Rough figures, taken from calculations and perturbed at random

alpha-GaN, complex of Al on the Ga site and an extra, interstitial Li atom by approximate HSE06 -> binding energy (positive if they attract) (Fermi level at the valence band's top) -0.46 eV
β-Ga2O3 in C2/m, vacant O site beside a Sn atom occupying a Ga site by approximate HSE06 (remark: Sn_Ga–v_O(+3) has rearranged away from the named sites) -> ε(+3/+1) referenced to the valence band edge 2.49 eV
diamond cubic Si, complex of zinc at a silicon site and interstitial sodium by approximate HSE06 -> 0/-1 thermodynamic level (from VBM) 0.53 eV
InGaAs2, mobile interstitial Ca in the +2 charge state, ordered zinc-blende by approximate HSE06 -> migration barrier (within the (0 0 1) plane) 0.85 eV